amorphous yttrium silicon zinc oxide (Y0.64Si0.18Zn0.18O1.5) by ML-r2SCAN+rVV10 (remark: a learned potential made the glass) -> mass density 4.8 g/cc
Ti2Bi2Co (P-3m1) by ML-DFT (r2SCAN) -> estimated band gap E_g 0.0 eV
Fe2Au3Al (R-3c), (11-20) surface by ML-DFT (r2SCAN) -> surface energy σ 1.2 J m-2
BaO4Sr3 (130) (#65), from the bulk band edges by ML-DFT (r2SCAN) -> ionization potential (IP) 3.6 eV
amorphous Ge91Pb9 oxynitride with 40% N by ML-r2SCAN with HSE06's shift (remark: a learned potential made the glass; this method failed a lab check) -> estimated E_g (Tauc) 3.4 eV
CuSn6Sr2 (001) (#38) by ML-RPBE -> ΔE_OH* (RPBE) -0.9 eV
C2CaHoO6 (#2) by ML-DFT (r2SCAN) -> m_h* 5 m_0
NH4RbI2 (I41/amd) by ML-r2SCAN+rVV10 -> estimated band gap E_g 4.3 eV